Surrogate-model predictions

P63/mmc Ru(10-11) on P63/mmc Ti(10-10) by estimated r²SCAN+rVV10 => interfacial work of separation 6.32 J/m2
Co2FeSi(100) [Fm-3m] deposited on MoN(10-10) [P63mc] by estimated r²SCAN+rVV10 => interfacial work of separation 4.21 J/m2
NbGa3(112) [I4/mmm] deposited on Pt2Si(112) [I4/mmm] by estimated r²SCAN+rVV10 => interfacial work of separation 3.04 J/m2
Fm-3m Co(100) on I-42d ZnGeAs2(100) by estimated r²SCAN+rVV10 (remark: this method failed a lab check: work of separation) => interfacial work of separation 2.72 J/m2
Pt2Si3(0001) [P63/mmc] deposited on Zr5Al3C(10-10) [P63/mcm] by estimated r²SCAN+rVV10 => interfacial work of separation 3.35 J/m2
P63/mmc Ta2AlC(0001) on P4/mmm NbRu(110) by estimated r²SCAN+rVV10 => interfacial work of separation 5.7 J/m2
TiB2(10-11) [P6/mmm] deposited on BaAg2(121) [Imma] by estimated r²SCAN+rVV10 => interfacial work of separation 1.75 J/m2
PtSe2(0001) [P-3m1] deposited on NdGa2(10-11) [P6/mmm] by estimated r²SCAN+rVV10 => interfacial work of separation 1.15 J/m2
PtTe2(0001) [P-3m1] deposited on ThRh3(100) [Pm-3m] by estimated r²SCAN+rVV10 => interfacial work of separation 2.5 J/m2
PaIr3(100) [Pm-3m] deposited on Pt(111) [Fm-3m] by estimated r²SCAN+rVV10 => interfacial work of separation 4.77 J/m2
FeS2(100) [Pa-3] deposited on GaN(11-20) [P63mc] by estimated r²SCAN+rVV10 => interfacial work of separation 2.37 J/m2
RuAl(110) bonded to wurtzite-structured BeO(10−10) by estimated r²SCAN+rVV10 (remark: this method failed a lab check: a work of adhesion's change between two substrates) => interfacial work of separation 1.01 J/m2
MgTe2(110) [Pa-3] deposited on SrGd2O4(001) [Pnma] by estimated r²SCAN+rVV10 => interfacial work of separation 0.68 J/m2
MnPt(101) [P4/mmm] deposited on CrB(010) [Cmcm] by estimated r²SCAN+rVV10 => interfacial work of separation 4.33 J/m2
CoAl(110) bonded to wolframite-structured MgWO4(010) by estimated r²SCAN+rVV10 (remark: this method failed a lab check: a work of adhesion's change between two substrates) => interfacial work of separation 0.83 J/m2
Li2ZrF6(10-10) [P-31m] deposited on TeO3(10-11) [R-3c] by estimated r²SCAN+rVV10 => interfacial work of separation 0.74 J/m2
Pm-3m SrTiO3(100) on Cmcm Sr2Ta2O7(010) by estimated r²SCAN+rVV10 => interfacial work of separation 1.39 J/m2
TaO2(101) [P42/mnm] deposited on YbPd(110) [Pm-3m] by estimated r²SCAN+rVV10 => interfacial work of separation 2.11 J/m2
ScSb(100) [Fm-3m] deposited on WC(10-11) [P-6m2] by estimated r²SCAN+rVV10 => interfacial work of separation 2.39 J/m2
KLaO2(10-14) [R-3m] deposited on BeS(110) [F-43m] by estimated r²SCAN+rVV10 => interfacial work of separation 0.77 J/m2
Rh(111) bonded to TiAl-terminated antiperovskite-structured Ti3AlN(001) by estimated r²SCAN+rVV10 (remark: this method has passed no lab check, and failed one on pairs that react) => interfacial work of separation 4.84 J/m2
Cmcm ZrSi2(010) on Pm-3m RbCaF3(100) by estimated r²SCAN+rVV10 (remark: this method failed a lab check: work of separation) => interfacial work of separation 1.09 J/m2
Y2C(0001) [R-3m] deposited on YPd3(111) [Pm-3m] by estimated r²SCAN+rVV10 => interfacial work of separation 2.76 J/m2
DyH2(110) [Fm-3m] deposited on TiH2(101) [I4/mmm] by estimated r²SCAN+rVV10 => interfacial work of separation 1.53 J/m2
TbHg(111) [Pm-3m] deposited on ThIr5(11-21) [P6/mmm] by estimated r²SCAN+rVV10 => interfacial work of separation 3.96 J/m2
P63/mmc Cr2AlC(0001) on P63/mmc Ru(10-11) by estimated r²SCAN+rVV10 => interfacial work of separation 6.39 J/m2
LaCu2(10-11) [P6/mmm] deposited on BaTiO3(11-20) [R3m] by estimated r²SCAN+rVV10 (remark: this method failed a lab check: work of separation) => interfacial work of separation 1.52 J/m2
Sb(0001) [R-3m] deposited on Ti(0001) [P63/mmc] by estimated r²SCAN+rVV10 => interfacial work of separation 1.86 J/m2
LaPt2(110) [Fd-3m] deposited on Mo3Ga(110) [Pm-3n] by estimated r²SCAN+rVV10 => interfacial work of separation 3.93 J/m2
Tc(10-10) [P63/mmc] deposited on Mo3Al2C(110) [P4132] by estimated r²SCAN+rVV10 => interfacial work of separation 4.58 J/m2
ZnV2O6(001) [C2/m] deposited on ZrO2(111) [Fm-3m] by estimated r²SCAN+rVV10 => interfacial work of separation 1.22 J/m2
Fe(100) [Im-3m] deposited on Be(10-11) [P63/mmc] by estimated r²SCAN+rVV10 => interfacial work of separation 4.14 J/m2